# Approximate values from a learned model for possibly hypothetical materials (not simulated directly)

With ML-r²SCAN, we obtain for Sr$_{2}$Al$_{3}$Ir$_{2}$Pt$_{3}$Au$_{2}$ [I4/mmm] a ħω_p of 4.07 eV.